A fitted model's guesses for materials that may not exist (not simulated directly):

ML-r2SCAN gives orthorhombic Cs₂TeOF₄ in Cmcm, No. 63 a band gap Eg neglecting spin-orbit coupling (r2SCAN) of 5.62 eV. ML-r2SCAN gives ScIr3In2 in Cmmm a C13 of 167 GPa. ML-r2SCAN + SOC predicts that cubic KZnF₃ in Pm3̄m, No. 221 has a valence-band spin splitting of 0.00 meV. ML-r2SCAN gives orthorhombic SrMgGa₄O₈ in Imm2, No. 44 a maximum energy harvesting figure of merit of 9.75 GPa.